Every entry in this file is a machine-learned estimate of what the listed functional would return, not a calculated or measured result. Some random noise has been added.

For a system consisting of Ru on La's site next to interstitial Mo in rhombohedral LaAlO3 (R-3c), the ML-predicted DFT-HSE06 binding energy (positive if they attract) (between neutral defects) is about 5.8 eV.
For the binding energy (positive if they attract) (between neutral defects) of a carbon vacancy complexed with substitutional vanadium in cubic diamond (carbon), ML-predicted DFT-HSE06 yields about 7.9 eV.
For P at the Mg position neighboring interstitial Cu in rock-salt magnesium oxide, the binding energy (neutral defects, positive = bound) at the ML-predicted DFT-HSE06 level of theory is about 4.3 eV.
Next is F on N's site next to O on N's site in BN (F-43m), where ML-predicted DFT-HSE06 puts the E_bind (isolated defects minus complex) for neutral defects at 1.8 eV.
If you need the binding energy of the complex (isolated defects minus complex) for neutral defects for a vacancy of Se next to interstitial F in 2H-WSe2 (P63/mmc), ML-predicted DFT-HSE06 gives 3.37 eV.
The table lists the ML-predicted DFT-HSE06 E_b (neutral defects, positive = bound) for a complex of interstitial silver and interstitial hydrogen (Ag_{i}–H_{i}) in C-type scandia as 0.6 eV.
Result for the (C_As–Zr_i) defect complex in CuAu-type InGaAs2 (long-range-ordered alloy), ML-predicted DFT-HSE06 level, Eb (energy cost of separating the pair) for neutral defects: 1.7 eV.
